Ca$_{6}$N$_{2}$AsP (P2$_{1}$/c), Mn substituting for Ca by ML-DFT-HSE06 (remark: further charges may be stable) → (+1/0) defect level above the top of the valence band 0.52 eV
Fe$_{5}$Ga$_{3}$Ge$_{2}$ (P4/mmm), (111) surface by an ML model of the study of adsorption in HSE06+D4 (starting from r2SCAN+rVV10's structures) → E$_{ads}$(S) from HSE06+D4 -1.66 eV